Using Ta₀.₇₁Fe₀.₂₉? Its ML-estimated elastic modulus E is 260 gigapascals.